Q: What does ML-DFT-r2SCAN give for K2NaAlH6 [R-3m, no. 166]?
A: The κ_min is 1.25 W/m-K.

Q: What does ML-DFT-r2SCAN give for Ti4IrInB2 [P-6m2, no. 187]?
A: The volume is 14.4 Å3/atom.